Neural-network predictions for known or invented materials:

When tetragonal AlInP2(100) [zincblende (110)] on tetragonal Zr3Ge(100) is calculated with ML-r2SCAN+rVV10 (remark: this method failed a lab check), the work of separation is 2.72 J/m².
When Pm-3m ScF3(110) on P-3m1 ZrTe2(0001) is calculated with ML-r2SCAN+rVV10 (remark: this method failed a lab check), the work of separation is 0.15 J/m².
When Pnna GeAsSe(001) on Cmcm InBr(010) is calculated with ML-r2SCAN+rVV10 (remark: this method failed a lab check), the work of separation is 0.27 J/m².
When CaCu5-type ThIr5(0001) on trigonal BaMg2Sb2(0001) is calculated with ML-r2SCAN+rVV10 (remark: this method failed a lab check), the work of separation is 2.79 J/m².